# Properties predicted by machine learning for possibly hypothetical materials (not first-principles results)

We ran ML-r²SCAN+rVV10 with HSE06 band edges on interstitial H in In2AsP [R3m] (in the growth that favours it most) (remark: further charges may be stable) and found that its energy of defect formation with the Fermi level at the gap centre is 1.4 eV. When the potassium aluminum titanium oxide KAlTi$_2$O$_6$ [P2$_1$3] is calculated with ML-DFT-r2SCAN, the bulk modulus B is 107 GPa. When interstitial Na in Mg2C3 [Pnnm] is calculated with an ML model of the study of a defect (r²SCAN, against HSE06's band edges) (remark: further charges may be stable), the defect formation energy (DFE) with E$_F$ at the center of the band gap, under defect-favoring growth conditions is 1.1 eV. When GeK$_4$SbSe$_5$Sn [Cm] is calculated with ML-DFT-r2SCAN, the electron effective mass is 1.2 m₀. We ran ML-DFT-r2SCAN on a-W$_{42}$Si$_{44}$Ta$_7$Mo$_7$ (remark: a learned potential made the glass; the modulus is about 15% above a fully relaxed glass's) and found that its Young modulus is 216 GPa. We ran ML-DFT-r2SCAN on BHf$_4$W [I$\bar{4}$m2] and found that its room-temperature resistivity is 86 μΩ-cm. When the (10-12) surface of Ca5MgO6 [P-3m1] is calculated with ML-r²SCAN+rVV10, the specific surface energy is 1.0 J m-2. We ran ML-r²SCAN+rVV10 on amorphous 83.5ZnO–13.4MgO–3.1Al$_2$O$_3$ (mol%) (remark: a learned potential made the glass) and found that its ΔE$_f$ is -1.8 eV atom⁻¹.